Approximate values: calculated results with some random noise added.

[approximate r2SCAN+rVV10 with HSE06 band edges] The n-type barrier height for V (110)/YF3 (111) is about 3.5 eV.
As for the interface between FeSn and 3C-SiC (001) (remark: this method failed its lab check), the n-type barrier height with approximate r2SCAN with HSE06 band edges comes out at 0.53 eV.
When amorphous SrO on monolayer WS2 (remark: a learned potential made the glass; this method failed its lab check) is treated with approximate r2SCAN with hybrid band edges, the conduction band offset (barrier for electrons) is about 2.52 eV.
Applied to the interface between ScGa and O-terminated diamond (001) (remark: this method failed its lab check), approximate r2SCAN with HSE06 band edges gives the n-type barrier height as about 3.3 eV.
For Pt3Pb on 6H-SiC(0001) (remark: this method failed its lab check), we find the approximate r2SCAN with HSE06 band edges n-type barrier height to be 1.34 eV.
Modelling Pd (001)/SnO2 (110) with approximate r2SCAN+rVV10 with HSE06 band edges, one finds that the n-type barrier height is 0.17 eV.
As for the interface between Li and CdS (0001) (remark: this method failed a lab check: a barrier's change between two contacts on one III–V crystal; this method failed a lab check: a barrier's change between two nitrides or other such compounds on Si or Ge), the n-type barrier height with approximate r2SCAN with HSE06 band edges comes out at about -0.3 eV.
We report the approximate r2SCAN with HSE06 band edges n-type barrier height for the interface between PdZn and ZnO (0001) (remark: this method failed its lab check) as 0.53 eV.
The n-type barrier height obtained with approximate r2SCAN with HSE06 band edges for the interface between AuZn and 3C-SiC (110) (remark: this method failed its lab check) is 0.86 eV.
The approximate r2SCAN+rVV10 with HSE06 band edges number for the n-type barrier height of TaN (10-11) [P-6m2] on top of orthorhombic Sn2S3 (001) (remark: this method failed a lab check: a barrier's change between two metals on one substrate) is about 0.8 eV.
[approximate r2SCAN+rVV10 with HSE06 band edges] The n-type barrier height for hexagonal ZrB2 (0001) on top of monoclinic Te2O5 (001) (remark: this method failed a lab check: a barrier's change between two metals on one substrate) is about 1.66 eV.
Question: For orthorhombic FeAl6 (111) on top of SiO2 (001) [P41212] (remark: this method failed a lab check: a barrier's change between two metals on one substrate), what is the n-type barrier height in approximate r2SCAN+rVV10 with HSE06 band edges? Answer: 2.62 eV.
In approximate r2SCAN with HSE06 band edges, the n-type barrier height associated with the interface between NiAl and α-Ga2O3 (0001) (remark: this method failed its lab check) is about 0.03 eV.
System: V (110)/K-terminated KMgF3 (001); functional: approximate r2SCAN+rVV10 with HSE06 band edges; n-type barrier height: 3.32 eV.
Applied to P6/mmm LaGa2(10-12) on P4mm BaTiO3(100) (remark: this method failed a lab check: a barrier's change between two metals on one substrate), approximate r2SCAN+rVV10 with HSE06 band edges gives the n-type barrier height as 0.55 eV.
For monolayer PtS2 on a W (111) electrode (remark: the sheet didn't stay whole; this method failed a lab check: a barrier's change between two contacts, against spectra), approximate r2SCAN+rVV10 with HSE06 band edges gives the n-type barrier height as 2.2 eV.
Method: approximate r2SCAN with hybrid band edges; property: conduction band offset (barrier for electrons); structure: the amorphous Ti0.8Hf0.2O2/monolayer MoS2 interface (remark: a learned potential made the glass; this method failed its lab check); value: 0.38 eV.
The approximate r2SCAN+rVV10 with HSE06 band edges n-type barrier height for monolayer SnSe2 on Al(110) (remark: the sheet didn't stay whole; this method failed a lab check: a barrier's change between two contacts, against spectra) is about 0.71 eV.
